compound & theory & remark & predicted Tauc band gap [eV] \\
\hline
Hf$_{0.73}$Si$_{0.27}$O$_{0.724}$N$_{0.85}$ glass & ML-r2SCAN with HSE06's shift & a learned potential made the glass; this method failed a lab check & 3.49 \\
TiO$_{1.172}$N$_{0.552}$ glass & ML-r2SCAN with HSE06's shift & a learned potential made the glass; this method failed a lab check & 3.06 \\
65.4Y$_{2}$O$_{3}$–21.5Ta$_{2}$O$_{5}$–13.1ZrO$_{2}$ glass (mol%) & ML-r2SCAN with HSE06's shift & a learned potential made the glass; this method failed a lab check & 5.09 \\
24.2Ta$_{2}$O$_{5}$–39.8HfO$_{2}$–36ZrO$_{2}$ glass (mol%) & ML-r2SCAN with HSE06's shift & a learned potential made the glass; this method failed a lab check & 4.85 \\
73.4SiO$_{2}$–15.2Al$_{2}$O$_{3}$–11.4Li$_{2}$O glass (mol%) & ML-r2SCAN with HSE06's shift & a learned potential made the glass; this method failed a lab check & 6.72 \\
35.1P$_{2}$O$_{5}$–64.9HfO$_{2}$ glass (mol%) & ML-r2SCAN with HSE06's shift & a learned potential made the glass; this method failed a lab check & 6.29 \\
65.2La$_{2}$O$_{3}$–13.4Ta$_{2}$O$_{5}$–21.4TiO$_{2}$ glass (mol%) & ML-r2SCAN with HSE06's shift & a learned potential made the glass; this method failed a lab check & 4.80 \\
amorphous Mg63Se37 oxide & ML-r2SCAN with HSE06's shift & a learned potential made the glass; this method failed a lab check & 4.55 \\